# Properties predicted by machine learning for real and hypothetical materials (not simulated directly)

| Formula | Method | Remark | Average bond distance [Å] |
|---|---|---|---|
| a-Ti-Bi-O (cation ratio Ti:Bi = 89:11) | ML-r2SCAN+rVV10 | a learned potential made the glass | 1.999 |
| amorphous Fe-B-Si-Co alloy (16 at.% B, 10 at.% Si and 9 at.% Co, balance Fe) | ML-r2SCAN | a learned potential made the glass | 2.480 |
| amorphous zirconium phosphorus oxide (Zr₀.₆₆P₀.₃₄O₂.₁₇) | ML-r2SCAN+rVV10 | a learned potential made the glass | 1.989 |
| a-AlB (ρ = 2.479 g/cm³) | ML-r2SCAN+rVV10 | a learned potential made the glass | 2.040 |